Estimates, from a fitted model

# ML-estimated unit-cell parameter c [Å]; ML-estimated average atomic volume [Å^3]; ML-estimated Debye temperature Θ_D [K]
YSrGe4N7 (space group P6_3mc, hexagonal) is 8.94 13.04 520
SP2Te2 (space group I4/mmm, tetragonal) is 20.36 25.3 200
Al2SnB2Rh5 (space group P4/mbm, tetragonal) is 4.020 12.89 410
CuPd6S8 (space group R-3, rhombohedral) is 10.90 17.54 260
Zn2Bi2Sr (space group P-3m1, trigonal) is 7.62 28.8 180
RbC3 (space group I4/mcm) is 10.31 21.5 210
LaRhSi4.9Sn0.1 (space group P4/mmm, tetragonal) is 10.01 17.84 420
Ca1.51Pr0.49CoO4 (space group I4/mmm, tetragonal) is 14.78 12.35 460
TbS2Ga4 (space group I4/mmm, tetragonal) is 15.55 20.1 290
Zn10NiB7.6Si0.4Rh18 (space group P4/mbm, tetragonal) is 3.440 12.06 390
Ga2Sr3P6H6O18 (space group R-3, rhombohedral) is 12.37 12.36 380
PbSbO2I0.99Ag0.01 (space group I4/mmm, tetragonal) is 15.31 22.1 170
Cr2CaSi2 (space group I4/mmm, tetragonal) is 10.69 17.16 440
KSbSe7Zn4 (space group P6_3mc, hexagonal) is 12.51 25.6 200
PbSiTiS6 (space group P312, trigonal) is 7.19 22.5 230
Nd2O2CN2 (space group P-3m1) is 9.26 15.56 290